## Be8GeSi2As2S7 (I-4m2)
ML-DFT (r2SCAN) results
isotopically pure average lattice thermal conductivity at 300 K (r2SCAN, BTE): 70 W/mK

## LuScO3 (P32), at 300 K
ML-DFT (r2SCAN) results
monoisotopic lattice thermal conductivity: 5.1 W/mK